Compound  Symmetry  Theory  Result
wolframite-type NaScW2O8  -  ML-r2SCAN  clamped-ion dielectric permittivity ε(∞) 4.13
CuBi2AlO5  #187  ML-r2SCAN  clamped-ion dielectric permittivity ε(∞) 5.90
InBr2  #52  ML-HSE06  clamped-ion dielectric permittivity ε(∞) 3.93
Sr2CaNd3Ga3O12  #15  ML-HSE06  clamped-ion dielectric permittivity ε(∞) 3.62
CsCoSi2S3O3  I4/mmm  ML-HSE06  clamped-ion dielectric permittivity ε(∞) 3.36
Rb2K4Zn2O5  #12  ML-PBEsol+U  clamped-ion dielectric permittivity ε(∞) 3.30
Be2In2HgTeS7O  #12  ML-r2SCAN  ε∞ (r2SCAN) 7.41
Gd6WO12  #148  ML-HSE06, on the structure from r2SCAN  clamped-ion dielectric permittivity ε(∞) 4.13
ZnC6H2O4N2·2H2O  P-1  ML-r2SCAN and r2SCAN+rVV10  clamped-ion dielectric permittivity ε(∞) 2.98
ZnSr(CO3)2  #15  ML-r2SCAN  clamped-ion dielectric permittivity ε(∞) 2.81
SrNb2Cd2Ni3O11  Pbcm  ML-HSE06  clamped-ion dielectric permittivity ε(∞) 4.67
CsGdSeS  P-1  ML-r2SCAN  ε∞ (r2SCAN) 4.84